Properties predicted by machine learning for materials that may not exist (not simulated directly):

formula  space group  case  functional  remark  result
Cr(110)/Al$_2$SiO$_5$(001) stack  -  -  ML-r2SCAN+rVV10 with HSE06 band edges  -  electron barrier 3.20 eV
tetragonal Mn$_3$Ga(001) on an orthorhombic In$_4$Te$_3$(010) substrate  -  -  ML-r2SCAN+rVV10 with HSE06 band edges  this method failed a lab check  electron barrier 0.18 eV
YVO4  Cmcm  Co on Y's site  ML-r2SCAN with HSE06 band edges  further charges may be stable  transition level above valence band (0/-1) 2.48 eV
brownmillerite dicalcium ferrite  -  neutral vacant Fe site, Fe-rich  ML-r2SCAN+U  -  formation energy 5.73 eV
Ba2SrRuO6  P4/mmm  neutral O vacancy, O-rich  ML-r²SCAN  -  formation energy 0.85 eV
rhombohedral ZnAlAsTe  R3m, No. 160  vacant As site  ML-DD-RSH-CAM  further charges may be stable  transition level above valence band (+1/0) 1.11 eV
cubic NbC(100)/cubic PbSe(110)  -  -  ML-r2SCAN+rVV10  this method failed a lab check  work of separation 0.76 J/m²
orthorhombic RbSrF$_2$H  Cmcm, No. 63  -  ML-HSE06  -  estimated band gap 5.40 eV
triclinic Tb$_2$NiH$_3$N$_3$O$_9$  P$\bar{1}$, No. 2  -  ML-r2SCAN+rVV10 and HSE06  -  electronic permittivity 2.99
orthorhombic La$_4$MgSb$_2$S$_{10}$  Pbcm, No. 57  neutral vacant S site, S-rich  ML-r²SCAN  -  formation energy 1.81 eV
Cd2In2Se5  P3m1  -  ML-r2SCAN+U+rVV10  -  bulk modulus 41.2 GPa
orthorhombic CoBeSi (101)  Pnma, No. 62  -  ML-RPBE  -  adsorption energy of O by RPBE -1.01 eV
orthorhombic PrZrO$_2$N (010)  Pmc2$_1$, No. 26  -  an ML model of the study of adsorption in HSE06+D4 (starting from r2SCAN's structures)  -  adsorption energy of CH3 by HSE06+D4 0.78 eV
I4/mmm BaO2(001) on Pn-3m Cu2O(111)  -  -  ML-r2SCAN+rVV10 with HSE06 band edges  -  valence offset (film less substrate) -1.19 eV
melt-quenched amorphous B-Si-K-Al-O (cation ratio B:Si:K:Al = 37:27:25:11)  -  -  ML-r2SCAN+rVV10  a learned potential made the glass  formation energy -2.73 eV/atom
monoclinic mercurous tungstate  Cm, No. 8  -  ML-r²SCAN  -  estimated band gap 2.18 eV
tetragonal Ca$_2$Os$_2$In$_4$P$_5$ (100)  I4/mmm, No. 139  -  ML-PBEsol  -  surface energy 0.82 J/m2
Ba7ZnF16  Fm-3m  (331) surface  ML-r²SCAN  -  surface energy 0.42 J/m2
monoclinic Ga$_3$BN$_4$ (010)  Cm, No. 8  -  ML-r2SCAN+rVV10  -  ionization potential 5.61 eV
cubic Al(100) on a rhombohedral KDyS$_2$(10$\bar{1}$4) substrate  -  -  ML-r2SCAN+rVV10 with HSE06 band edges  this method failed a lab check; 4f levels left out  electron barrier 0.86 eV
melt-quenched amorphous Si-Ta-Sc-O (cation ratio Si:Ta:Sc = 51:30:19)  -  -  ML-r²SCAN  a learned potential made the glass  estimated gap with tail states 3.98 eV
Tl2Ti5O11  C2/m  Ti and Tl on each other's sites, charge: 0  ML-r2SCAN+U  -  energy to exchange two nearby atoms 3.02 eV
Cr6Ir3Mg2Ge3  Ia-3  -  ML-HSE06  -  estimated band gap 0.00 eV
monolayer SnSe2 on IrO2(110)  -  -  ML-r2SCAN+rVV10 with HSE06 band edges  this method failed a lab check  electron barrier 0.49 eV
β-(Al$_{0.75}$Ga$_{0.25}$)$_2$O$_3$/β-Al$_{0.75}$In$_{0.25}$GaO$_3$ heterojunction, strained to β-Ga$_2$O$_3$ (010)  -  -  an ML model of a dielectric-dependent hybrid+SOC  this method failed a lab check  hole barrier from the first layer into the second -0.14 eV
BaRh3Cu2  P6/mmm  -  ML-r²SCAN  -  shear modulus 52 GPa
Zn0.4375Cd0.5625Se/InAs on InP(001)  -  -  ML-HSE06+SOC  this method failed a lab check  hole barrier from the first layer into the second -0.95 eV
monoclinic Ba$_2$Sr$_5$Ir$_2$Rh$_2$O$_{16}$  P2$_1$, No. 4  -  ML-HSE06  -  estimated band gap 1.55 eV
cubic Cs$_2$BiNaCl$_6$ (331)  Fm$\bar{3}$m, No. 225  -  ML-r2SCAN+rVV10  -  ionization potential 6.46 eV
monoclinic GaCuNi$_3$Sn  P2/c, No. 13  -  ML-r²SCAN  -  bulk modulus 165 GPa
cubic La$_3$FeSn  Pm$\bar{3}$m, No. 221  -  ML-r²SCAN  -  shear modulus 28.8 GPa
melt-quenched amorphous Sn-Zn-Ge-O (cation ratio Sn:Zn:Ge = 46:31:23)  -  -  ML-r2SCAN with HSE06's shift  a learned potential made the glass; this method failed a lab check  estimated Tauc gap 2.50 eV